Surrogate-model predictions

According to ML-predicted r2SCAN+rVV10, tetragonal Ba$_{2}$CaWO$_{6}$ (001) on a rhombohedral CuFeO$_{2}$ (01$\bar{1}$2) substrate has an interfacial work of separation of 1.6 J/m2.

At the ML-predicted r2SCAN+rVV10 level, hexagonal Re (10$\bar{1}$1) on a tetragonal RbAlF$_{4}$ (100) substrate (remark: this method failed a lab check: work of separation) shows an interfacial work of separation of 0.52 J/m2.

According to ML-predicted r2SCAN+rVV10, orthorhombic CuTe (001) on a hexagonal GaN (10$\bar{1}$0) substrate (remark: this method failed a lab check: work of separation) has an interfacial work of separation of 0.39 J/m2.

At the ML-predicted r2SCAN+rVV10 level, hexagonal AuSn (10$\bar{1}$1) on a bcc W (100) substrate shows an interfacial work of separation of 3.74 J/m2.

At the ML-predicted r2SCAN+rVV10 level, chalcopyrite CuBS$_{2}$ (110) on a monoclinic Al$_{2}$O$_{3}$ (100) substrate shows an interfacial work of separation of 0.33 J/m2.

At the ML-predicted r2SCAN+rVV10 level, P63/mmc Tc(10-11) on Cmcm ScGe(111) shows an interfacial work of separation of 3.7 J/m2.

At the ML-predicted r2SCAN+rVV10 level, the interface between Ba (110) and W-terminated CuAl2-type W$_{2}$B (001) (remark: this method has passed no lab check, and failed one on pairs that react) shows an interfacial work of separation of 2.1 J/m2.

At the ML-predicted r2SCAN+rVV10 level, cubic PrB$_{6}$ (111) on an antiperovskite Ti$_{3}$InN (111) substrate shows an interfacial work of separation of 3.54 J/m2.

At the ML-predicted r2SCAN+rVV10 level, tetragonal Hf$_{3}$Si$_{2}$ (111) on an orthorhombic MgSiN$_{2}$ (120) substrate (remark: this method failed a lab check: work of separation) shows an interfacial work of separation of 2.34 J/m2.

At the ML-predicted r2SCAN+rVV10 level, R-3 BaSnF6(10-10) on C2/c BiVO4(010) shows an interfacial work of separation of 0.51 J/m2.

At the ML-predicted r2SCAN+rVV10 level, trigonal Hf$_{2}$N$_{2}$S (0001) on a trigonal MgO$_{2}$H$_{2}$ (0001) substrate shows an interfacial work of separation of 0.51 J/m2.

At the ML-predicted r2SCAN+rVV10 level, hexagonal YCu$_{5}$ (11$\bar{2}$1) on a tetragonal HfH$_{2}$ (101) substrate shows an interfacial work of separation of 2.3 J/m2.